Surrogate-model predictions

tetragonal BaNb$_4$O$_6$(100) covered by cubic NdSe(100)
functional: surrogate r2SCAN+rVV10
interfacial work of separation: 2.3 J/m^2

rhombohedral Sb$_2$TeSe$_2$(0001) covered by cubic YH$_2$(110)
functional: surrogate r2SCAN+rVV10
remark: this method failed a lab check: work of separation
interfacial work of separation: 1 J/m^2

cubic NdCd(111) covered by cubic CuAu$_3$(111)
functional: surrogate r2SCAN+rVV10
interfacial work of separation: 2.9 J/m^2

cubic GdSb(100) covered by hexagonal Mg(0001)
functional: surrogate r2SCAN+rVV10
interfacial work of separation: 1.2 J/m^2